Estimates, from a fitted model

Table. ML-estimated linear thermal expansion coefficient [10⁻⁶/K].
Sr3Ho2Lu2Si5O19: 7.1
CuIn0.99As0.01S2: 8.5
RbAl(MoO4)2: 18.5
Ca3Lu2Zn5O11 (F-43m, no. 216): 9.1
Pb0.97Cd0.03Te: 20.4
Al0.56Mn0.44N: 6.4
Na0.6Ag0.4F: 29.9
HfAu: 9.1